Estimates, from a fitted model

Columns: ML-estimated T_m [K]; ML-estimated atomic volume Ω [Å³ per atom]; ML-estimated room-temperature thermal conductivity [W m⁻¹ K⁻¹]; ML-estimated elastic modulus E [GPa]
Mg2 Pt3 S2 (#199) = 1400 16.90 15 110
H4 O4 Sb1 = 592 9.80 2.0 46
Ge2 S1 = 864 21.1 4.5 55
Ag1 As2 Bi1 Se6 = 799 25.1 0.63 39
Li5 Pb2 = 913 19.25 19 43
Cd1 Dy2 = 1339 27.5 11 69
Ce1 Y2 = 1283 33.7 9 43
Ca2 O5 W1 = 1910 12.93 2.5 140
KCaBr₃ (potassium calcium bromide) = 916 33.2 1.0 24
K₅HC₂O₄ = 834 18.35 1.3 29
Na8 O6 Pb1 = 1230 13.68 3.5 80
Mn2 Mo1 Sn1 (#225) = 1533 15.43 9 160
Li3TbBr6 = 834 25.9 0.62 28
TlBr₃ (thallium(III) bromide) = 427 33.8 0.43 15
As2 Ge1 S6 Tl2 = 710 25.3 0.67 30
CoH₉C₃ = 334 8.27 3.5 24
Cu3BiS4 = 952 20.1 1.8 54
NaH3F4 = 335 10.98 2.7 21
Al2 O17 (#166) = 425 13.75 3.1 36
Br10 Ir1 La6 = 1196 34.5 0.69 30
Ag4 Al4 Pr3 = 1239 21.6 11 80
Li6ZnS4 = 1437 16.17 4.3 76
F6 Rb3 Tb1 = 1274 21.0 1.3 37
Ir15 La1 Mo9 = 2264 15.36 14 350
Bi2 Pd3 = 1031 19.48 16 69
CsNd9(Cd2Te9)2 = 1425 34.7 0.77 43
Hf1 O6 Pd2 = 1715 10.98 10 250
ICl5 = 323 29.9 0.73 14
Cs4 Eu1 I6 = 921 51.4 0.61 15
Ti₀.₉₃Fe₀.₀₇O₂ = 1881 10.85 5.6 230
Ba2Sn = 1337 43.5 0.70 28
Dy4 Ge1 Mg4 Si4 = 1729 21.3 7.4 140